# Learned estimates of DFT results for materials that may not exist (not calculations)

| formula | functional | remark | unrelaxed work of separation [J/m²] |
|---|---|---|---|
| crystalline WYN$_2$ on a-ZrO$_2$ | ML-DFT-r2SCAN | a learned potential made the glass | 2.6 |
| Pt3V on amorphous Al2O3 | ML-DFT-r2SCAN | a learned potential made the glass | 1.6 |
| ScTa on amorphous Al2O3 | ML-DFT-r2SCAN | a learned potential made the glass | 4.0 |
| crystalline CrRu on a-HfO$_2$ | ML-DFT-r2SCAN | a learned potential made the glass | 2.6 |
| crystalline Cu3WN4 on amorphous HfO2 with 4.5 O/nm² between them | ML-DFT-r2SCAN | a learned potential made the glass | 2.9 |
| crystalline Mo$_3$Rh on a-HfO$_2$, with 7 O/nm² at the interface | ML-DFT-r2SCAN | a learned potential made the glass | 2.6 |
| Hf$_3$Bi on a-ZrO$_2$ | ML-DFT-r2SCAN | a learned potential made the glass | 2.6 |
| crystalline NbAlC$_2$ on a-Al$_2$O$_3$ | ML-DFT-r2SCAN | a learned potential made the glass | 2.4 |
| Sn$_3$Cd on a-HfO$_2$ | ML-DFT-r2SCAN | a learned potential made the glass | 0.5 |
| Pt$_3$Cr on a-ZrO$_2$ | ML-DFT-r2SCAN | a learned potential made the glass | 2.1 |
| Lu$_3$Ir on a-Al$_2$O$_3$ | ML-DFT-r2SCAN | a learned potential made the glass | 3.3 |
| Mo$_3$Hf on a-SiO$_2$ | ML-DFT-r2SCAN | a learned potential made the glass | 2.3 |
| Ru$_3$Zr on a-Al$_2$O$_3$ | ML-DFT-r2SCAN | a learned potential made the glass | 2.5 |
| Co$_3$In on a-ZrO$_2$, with 4.5 O/nm² at the interface | ML-DFT-r2SCAN | a learned potential made the glass | 2.1 |
| AlCu on a-SiO$_2$ | ML-DFT-r2SCAN | a learned potential made the glass | 0.5 |
| crystalline Au$_3$Zn on a-Al$_2$O$_3$ | ML-DFT-r2SCAN | a learned potential made the glass | 0.7 |
| BaLa on a-HfO$_2$, with 2 O/nm² at the interface | ML-DFT-r2SCAN | a learned potential made the glass | 2.9 |
| BeNi on a-Al$_2$O$_3$ | ML-DFT-r2SCAN | a learned potential made the glass | 2.3 |
| Al$_3$Ba on a-Al$_2$O$_3$ | ML-DFT-r2SCAN | a learned potential made the glass | 1.4 |
| SiHf on a-Al$_2$O$_3$ | ML-DFT-r2SCAN | a learned potential made the glass | 1.9 |
| Zr$_3$Ti on a-SiO$_2$ | ML-DFT-r2SCAN | a learned potential made the glass | 3.3 |
| WOs on amorphous HfO2 | ML-DFT-r2SCAN | a learned potential made the glass | 2.8 |
| OsNi on a-HfO$_2$ | ML-DFT-r2SCAN | a learned potential made the glass | 2.1 |
| crystalline W$_3$ZrC$_4$ on a-ZrO$_2$ | ML-DFT-r2SCAN | a learned potential made the glass | 2.0 |
| crystalline Mo$_3$ScN$_4$ on a-SiO$_2$ | ML-DFT-r2SCAN | a learned potential made the glass | 1.0 |
| Nb3Ru on amorphous ZrO2 | ML-DFT-r2SCAN | a learned potential made the glass | 3.3 |
| Pd$_3$Al on a-HfSiO$_4$ | ML-DFT-r2SCAN | a learned potential made the glass | 0.7 |
| crystalline TaAlN$_2$ on a-HfO$_2$ | ML-DFT-r2SCAN | a learned potential made the glass | 2.6 |
| Sb$_3$Co on a-ZrO$_2$ | ML-DFT-r2SCAN | a learned potential made the glass | 0.2 |
| AgPt on a-ZrO$_2$ | ML-DFT-r2SCAN | a learned potential made the glass | 0.9 |
| Ti$_3$Ca on a-HfO$_2$ | ML-DFT-r2SCAN | a learned potential made the glass | 3.2 |
| crystalline TiW on a-Al$_2$O$_3$ | ML-DFT-r2SCAN | a learned potential made the glass | 3.6 |